# Predictions of a model fitted to DFT for materials that may not exist

## junction between Al0.3125Ga0.6875As0.625Sb0.375 and Al0.4375In0.5625As (substrate: InP(001))
ML-HSE06 + spin-orbit coupling results
remark: this method failed a lab check
ΔEc (In0.5625Al0.4375As relative to Al0.3125Ga0.6875As0.625Sb0.375): -0.2 eV

## In0.5625Ga0.4375As/AlP on InP(001)
ML-HSE06 + spin-orbit coupling results
remark: this method failed a lab check
ΔEc (AlP relative to In0.5625Ga0.4375As): 0.3 eV

## junction between Sn0.03125Si0.96875 and Ge0.8125Si0.1875 (substrate: Si0.78125Ge0.21875(001))
ML-HSE06 + spin-orbit coupling results
remark: this method failed a lab check
ΔEc (Si0.1875Ge0.8125 relative to Si0.96875Sn0.03125): 0.4 eV

## junction between Ga0.3125In0.6875As and Ga0.9375In0.0625P (substrate: GaSb(110))
ML-HSE06 + spin-orbit coupling results
remark: this method failed a lab check
ΔEc (In0.0625Ga0.9375P relative to In0.6875Ga0.3125As): 0.2 eV

## junction between Sn0.125Si0.875 and Ge0.875Si0.125 (substrate: Si0.75Ge0.25(001))
ML-HSE06 + spin-orbit coupling results
remark: this method failed a lab check
ΔEc (Si0.125Ge0.875 relative to Si0.875Sn0.125): 0.4 eV

## junction between Cd0.4375Zn0.5625Se and Zn0.4375Cd0.3125Mg0.25S0.125Se0.875 (substrate: GaAs(001))
ML-HSE06 + spin-orbit coupling results
remark: this method failed a lab check
ΔEc (Zn0.4375Cd0.3125Mg0.25S0.125Se0.875 relative to Zn0.5625Cd0.4375Se): 0.2 eV

## junction between Cd0.8125Zn0.1875S and Ga0.4375In0.5625P (substrate: GaAs(001))
ML-HSE06 + spin-orbit coupling results
remark: this method failed a lab check
ΔEc (In0.5625Ga0.4375P relative to Zn0.1875Cd0.8125S): 0.5 eV

## junction between Al0.1875Ga0.8125As0.75Sb0.25 and Hg0.25Zn0.5Cd0.25S (substrate: Ge(110))
ML-HSE06 + spin-orbit coupling results
remark: this method failed a lab check
ΔEc (Hg0.25Zn0.5Cd0.25S relative to Al0.1875Ga0.8125As0.75Sb0.25): -0.7 eV

## junction between Al0.375In0.625P and In0.5625Al0.25Ga0.1875P (substrate: GaAs(001))
ML-HSE06 + spin-orbit coupling results
remark: this method failed a lab check
ΔEc (In0.5625Al0.25Ga0.1875P relative to In0.625Al0.375P): 0.0 eV

## junction between In0.3125Ga0.6875As0.1875Sb0.8125 and In0.4375Al0.5625As0.4375Sb0.5625 (substrate: GaSb(001))
ML-HSE06 + spin-orbit coupling results
remark: this method failed a lab check
ΔEc (In0.4375Al0.5625As0.4375Sb0.5625 relative to In0.3125Ga0.6875As0.1875Sb0.8125): 0.4 eV

## junction between Ge0.6875Si0.3125 and Ge (substrate: Si(110))
ML-HSE06 + spin-orbit coupling results
remark: this method failed a lab check
ΔEc (Ge relative to Si0.3125Ge0.6875): 0.0 eV

## In0.3125Al0.6875As/In0.0625Al0.9375As0.875Sb0.125 on InP(001)
ML-HSE06 + spin-orbit coupling results
remark: this method failed a lab check
ΔEc (In0.0625Al0.9375As0.875Sb0.125 relative to In0.3125Al0.6875As): -0.1 eV

## junction between AlP0.3125As0.6875 and Ga0.25In0.75As (substrate: GaAs(001))
ML-HSE06 + spin-orbit coupling results
remark: this method failed a lab check
ΔEc (In0.75Ga0.25As relative to AlAs0.6875P0.3125): -0.5 eV

## InAs/In0.375Ga0.625As on InP(001)
ML-HSE06 + spin-orbit coupling results
remark: this method failed a lab check
ΔEc (In0.375Ga0.625As relative to InAs): 0.2 eV

## AlAs0.6875Sb0.3125/In0.25Ga0.75Sb on InP(001)
ML-HSE06 + spin-orbit coupling results
remark: this method failed a lab check
ΔEc (In0.25Ga0.75Sb relative to AlAs0.6875Sb0.3125): 0.0 eV

## junction between Cd0.3125Zn0.6875Se and Hg0.125Zn0.5625Cd0.1875Mg0.125Se (substrate: GaSb(001))
ML-HSE06 + spin-orbit coupling results
remark: this method failed a lab check
ΔEc (Hg0.125Zn0.5625Cd0.1875Mg0.125Se relative to Zn0.6875Cd0.3125Se): -0.1 eV

## Al0.9375Ga0.0625As/Al0.4375Ga0.5625As on GaAs(001)
ML-HSE06 + spin-orbit coupling results
remark: this method failed a lab check
ΔEc (Al0.4375Ga0.5625As relative to Al0.9375Ga0.0625As): 0.2 eV

## junction between Ga0.25In0.75P and In0.1875Al0.1875Ga0.625As (substrate: In0.1875Al0.8125P(001))
ML-HSE06 + spin-orbit coupling results
remark: this method failed a lab check
ΔEc (In0.1875Al0.1875Ga0.625As relative to In0.75Ga0.25P): 0.1 eV

## junction between GaAs and GaSb0.25P0.75 (substrate: Al0.8125Ga0.1875As(001))
ML-HSE06 + spin-orbit coupling results
remark: this method failed a lab check
ΔEc (GaP0.75Sb0.25 relative to GaAs): 0.3 eV

## In0.5Ga0.5As/Hg0.125Zn0.6875Cd0.1875S on Ge(110)
ML-HSE06 + spin-orbit coupling results
remark: this method failed a lab check
ΔEc (Hg0.125Zn0.6875Cd0.1875S relative to In0.5Ga0.5As): 0.0 eV

## Al0.6875Ga0.3125As/Si0.84375Ge0.15625 on Ge(001)
ML-HSE06 + spin-orbit coupling results
remark: this method failed a lab check
ΔEc (Si0.84375Ge0.15625 relative to Al0.6875Ga0.3125As): -0.7 eV

## ZnTe/Cd0.1875Mg0.8125Se0.9375Te0.0625 on GaSb(001)
ML-HSE06 + spin-orbit coupling results
remark: this method failed a lab check
ΔEc (Cd0.1875Mg0.8125Se0.9375Te0.0625 relative to ZnTe): -0.5 eV

## Al0.875Ga0.125As0.0625Sb0.9375/In0.75Al0.25As0.5Sb0.5 on GaSb(001)
ML-HSE06 + spin-orbit coupling results
remark: this method failed a lab check
ΔEc (In0.75Al0.25As0.5Sb0.5 relative to Al0.875Ga0.125As0.0625Sb0.9375): -0.8 eV

## In0.5625Ga0.4375As0.3125P0.6875/Cd0.1875Mg0.8125S on AlAs(110)
ML-HSE06 + spin-orbit coupling results
remark: this method failed a lab check
ΔEc (Cd0.1875Mg0.8125S relative to In0.5625Ga0.4375As0.3125P0.6875): 0.3 eV

## junction between Ge and ZnSe0.625S0.375 (substrate: ZnS0.125Se0.875(001))
ML-HSE06 + spin-orbit coupling results
remark: this method failed a lab check
ΔEc (ZnS0.375Se0.625 relative to Ge): 0.1 eV

## junction between In0.375Al0.5625Ga0.0625N and Ga0.8125In0.1875N (substrate: ZnO(0001))
ML-HSE06 + spin-orbit coupling results
remark: this method failed a lab check
ΔEc (In0.1875Ga0.8125N relative to In0.375Al0.5625Ga0.0625N): -0.1 eV

## junction between Ga0.25In0.75As and Al0.875Ga0.125As0.1875Sb0.8125 (substrate: GaSb(001))
ML-HSE06 + spin-orbit coupling results
remark: this method failed a lab check
ΔEc (Al0.875Ga0.125As0.1875Sb0.8125 relative to In0.75Ga0.25As): 1.3 eV

## junction between Al0.1875In0.8125P and In0.1875Al0.8125As0.125Sb0.875 (substrate: GaSb(001))
ML-HSE06 + spin-orbit coupling results
remark: this method failed a lab check
ΔEc (In0.1875Al0.8125As0.125Sb0.875 relative to In0.8125Al0.1875P): 0.8 eV

## In0.125Ga0.875As0.6875Sb0.3125/In0.1875Al0.25Ga0.5625As0.875Sb0.125 on GaAs(001)
ML-HSE06 + spin-orbit coupling results
remark: this method failed a lab check
ΔEc (In0.1875Al0.25Ga0.5625As0.875Sb0.125 relative to In0.125Ga0.875As0.6875Sb0.3125): 0.1 eV

## InAs/In0.625Ga0.375As on GaSb(001)
ML-HSE06 + spin-orbit coupling results
remark: this method failed a lab check
ΔEc (In0.625Ga0.375As relative to InAs): 0.0 eV

## junction between Cd0.75Zn0.25Se and Al0.5625In0.4375As (substrate: GaSb(001))
ML-HSE06 + spin-orbit coupling results
remark: this method failed a lab check
ΔEc (In0.4375Al0.5625As relative to Zn0.25Cd0.75Se): 0.4 eV

## In0.4375Al0.4375Ga0.125P/AlAs on GaAs(001)
ML-HSE06 + spin-orbit coupling results
remark: this method failed a lab check
ΔEc (AlAs relative to In0.4375Al0.4375Ga0.125P): 0.0 eV